# A fitted model's guesses (not first-principles results)

1. silver platinum oxide Ag2PtO3 (Pmmn, no. 59): ML-r2SCAN+U and HSE06 clamped-ion dielectric permittivity ε(∞) 6.9
2. TiPtSeS6 (Cccm): ML-r2SCAN+rVV10 bulk modulus K 39 GPa
3. La2CoWO6 (P21/c): ML-r2SCAN+U (remark: without LO-TO splitting) ω_max(Γ) 709 cm⁻¹
4. tungsten oxide WO3 (Pbcn, no. 60), F_O center: ML-DD-RSH-CAM (remark: further charges may be stable) (+/0) donor level above the valence band 3.5 eV